Surrogate-model predictions

* Pm-3m NbO(100) on Fm-3m Li3Sb(100): estimated r2SCAN+rVV10 (remark: this method failed a lab check: work of separation) work of separation (WoS) 1.4 J m⁻²
* cubic TiRu (100)/rhombohedral Sb (01-15) interface: estimated r2SCAN+rVV10 work of separation (WoS) 3.1 J m⁻²
* body-centered tetragonal In (101)/trigonal Ag2F (10-10) interface: estimated r2SCAN+rVV10 work of separation (WoS) 1.5 J m⁻²
* tetragonal PdHg (101)/trigonal Li2ZrF6 (10-11) interface: estimated r2SCAN+rVV10 (remark: this method failed a lab check: work of separation) work of separation (WoS) 0.3 J m⁻²